Estimated by a model fitted to DFT

Formula; Theory; Remark; Work of separation [J/m²]
P63/mmc CaIn2P2(0001) on Cmcm BaPdS2(010); ML-estimated r2SCAN+rVV10; -; 0.92
Fm-3m Ag(111) on C2/c BiVO4(110); ML-estimated r2SCAN+rVV10; this method failed a lab check: work of separation; 0.68
SrCaSi(001) deposited on Te3SeO8(001); ML-estimated r2SCAN+rVV10; -; 1.1
Ta(110) on LaB6(111) (calcium hexaboride structure); ML-estimated r2SCAN+rVV10; this method has passed no lab check, and failed one on pairs that react; 3.81
AgMg(110) on antifluorite-structured lithium oxide (110); ML-estimated r2SCAN+rVV10; this method failed a lab check: a work of adhesion's change between two substrates; 1.15
dititanium nitride (110) deposited on zinc fluoride (110); ML-estimated r2SCAN+rVV10; this method failed a lab check: work of separation; 2.42
P63/mmc Mg(0001) on Cmcm SrSn(001); ML-estimated r2SCAN+rVV10; -; 0.95
Pm-3m MgPd(100) on I4/mmm Sr2TiO4(001); ML-estimated r2SCAN+rVV10; this method failed a lab check: work of separation; 1.01
Fd-3m LuIr2(110) on Fd-3m LaRh2(110); ML-estimated r2SCAN+rVV10; -; 4.79
Pm-3n Nb3Ge(110) on Fm-3m Rb2PbCl6(110); ML-estimated r2SCAN+rVV10; this method failed a lab check: work of separation; 2.54
Tl(0001) on K-ended KMgF3(001) (cubic perovskite structure); ML-estimated r2SCAN+rVV10; this method failed a lab check: a work of adhesion's change between two substrates; 0.25
indium monotelluride (100) deposited on iron(II,III) oxide (100); ML-estimated r2SCAN+rVV10; -; 0.96
dititanium nitride (111) deposited on TiIr3(110); ML-estimated r2SCAN+rVV10; -; 5.74
Nb4N5(100) deposited on calcium sulfate (100); ML-estimated r2SCAN+rVV10; this method failed a lab check: work of separation; 0.88
LaPd3(100) deposited on CoPt(001); ML-estimated r2SCAN+rVV10; -; 3.95
potassium(110) on Ru-terminated caesium chloride-structured ruthenium monosilicide (111); ML-estimated r2SCAN+rVV10; this method has passed no lab check, and failed one on pairs that react; 1.16